Estimates from a network trained on simulations (not calculations)

ML-DFT-r2SCAN gives the amorphous SiO2/HfO2 interface modified by an oxide layer of 75 at.% Al and 25 at.% Ac on a cation basis (remark: a learned potential made the glass; this method failed a lab check; the HfO2 is largely crystalline) a change in threshold voltage of -0.141 V.
ML-HSE06 + SOC gives the interface of InAs with In0.5Al0.5As0.625Sb0.375, coherently strained to (001)-oriented GaSb (remark: this method failed a lab check) an electron barrier from InAs into In0.5Al0.5As0.625Sb0.375 of 0.78 eV.
ML-DFT-r2SCAN gives the (10-16) surface of Er4Hf5C9 (P-3m1) a vacuum work function of 3.61 eV.
ML-r2SCAN+rVV10 gives the TiSi(110)/Ni(001) interface (remark: this method failed a lab check) a work of separation (WoS) of 4.09 J m⁻².
ML-DFT-r2SCAN gives tetragonal YNi4Ge6 (P4122, No. 91) a formation enthalpy of -0.32 eV/atom.
ML-DFT-r2SCAN gives monoclinic Ba2YGaO5 (P21/c, No. 14) (temp. 300 K) a lattice thermal conductivity without isotope scattering of 1.85 W/(m K).
ML-HSE06 + SOC gives the interface of GaAsSb (Sb content 75%) with AlGaAs (Al content 62.5%), coherently strained to (001)-oriented InP (remark: this method failed a lab check) a hole barrier from GaAs0.25Sb0.75 into Al0.625Ga0.375As of 0.84 eV.
ML-DFT-r2SCAN gives monoclinic ScHf3C4 (C2/m, No. 12) a formation enthalpy of -0.94 eV/atom.
ML-r2SCAN+rVV10 predicts that orthorhombic C2H8N6O2 (Pna21, No. 33) has an electron effective mass m* of 5.2 m₀.
ML-r2SCAN+rVV10 gives La(111) on MoSi2(001) (molybdenum disilicide structure) (remark: this method failed a lab check) a work of separation (WoS) of 3.24 J m⁻².
ML-DFT-r2SCAN gives crystalline Zr3WC4 on amorphous ZrO2 (remark: a learned potential made the glass) an ideal work of separation with unrelaxed surfaces of 2.01 J m⁻².
ML-DFT-r2SCAN predicts that non-crystalline ZrSrHfON (28.7 at.% Zr, 10.4 at.% Sr, 2.5 at.% Hf, 29.2 at.% O and 29.2 at.% N) (remark: a learned potential made the glass) has a static relative permittivity of 23.0.
ML-r2SCAN+rVV10 predicts that monoclinic Rb4AuH2Cl (Pc, No. 7) has an electron effective mass m* of 0.67 m₀.
an ML model of a learned potential gives amorphous La61Al23Si12Ta4 oxide a density of 5.34 g/cm^3.
ML-DFT-r2SCAN predicts that RuZn3/O-terminated diamond(001) has an energy per unit interface area of -2.01 J m⁻².
ML-r2SCAN with HSE06 band edges predicts that PtTe2/GaAs(001) (remark: this method failed a lab check) has a barrier height Φ_Bn of 0.86 eV.
ML-r2SCAN with HSE06 band edges predicts that La/c-BN(001) (remark: this method failed a lab check) has a barrier height Φ_Bn of 3.59 eV.
ML-r2SCAN+rVV10 gives Fd-3m La2Zr2O7(110)/Pnma GeS(100) (remark: this method failed a lab check) a work of interfacial separation of 0.53 J m⁻².
ML-DFT-r2SCAN gives Ra2CaMn3F12 (R-3m) a shear modulus of elasticity of 23.7 GPa.
an ML model of a dielectric-dependent hybrid + SOC gives the interface of β-Al1.25In0.25Ga0.5O3 with β-Al0.25In0.5Ga1.25O3, coherently strained to (010)-oriented β-Ga2O3 (remark: this method failed a lab check) a hole barrier from β-Al1.25In0.25Ga0.5O3 into β-Al0.25In0.5Ga1.25O3 of -0.28 eV.
ML-r2SCAN+rVV10 with HSE06 band edges gives a Fm-3m Ag(100)/P63/mmc CuScO2(11-20) stack (remark: this method failed a lab check) a barrier height Φ_Bn of 2.13 eV.
ML-r2SCAN with HSE06's shift predicts that amorphous Zn36Ge28Hf20Ga16 oxide (remark: a learned potential made the glass; this method failed a lab check) has a predicted optical band gap (Tauc) of 3.91 eV.
ML-r2SCAN+rVV10 predicts that amorphous Hf59Al28Si8Ti5 oxide (remark: a learned potential made the glass) has a ΔE_form of -3.50 eV/atom.
ML-r2SCAN+rVV10 predicts that a neutral missing O atom in rhombohedral Y2Mn3Te3O18 (R-3c, No. 167) (O-rich growth conditions) has a defect formation energy of 2.69 eV.
ML-DFT-HSE06 gives triclinic Cs2Rb2NpPaB4O14 (P-1, No. 2) an ε_inf of 2.83.
ML-DFT-r2SCAN gives RbY3In2Te6 (P-1) an optical dielectric constant calculated with r2SCAN of 8.2.
ML-r2SCAN+rVV10 predicts that the (12-32) face of rhombohedral Mg5Se3S2 (R-3m, No. 166) has a surface energy per unit area of 0.66 J m⁻².
ML-r2SCAN+rVV10 gives monoclinic InAsTl (P21/m, No. 11) a formation enthalpy of -0.14 eV/atom.
ML-DFT-r2SCAN gives orthorhombic Co2MnAs (Pnma, No. 62) a shear modulus of elasticity of 66 GPa.
ML-r2SCAN with HSE06 band edges gives YSb/GaN(0001) (remark: this method failed a lab check) a barrier height Φ_Bn of 0.78 eV.
ML-DFT-r2SCAN predicts that trigonal Ta2Ir (P-3m1, No. 164) has a bulk modulus K of 269 GPa.
ML-r2SCAN+U gives trigonal Ba3VFe2O9 (P-3m1, No. 164) an ω_p of 1.26 eV.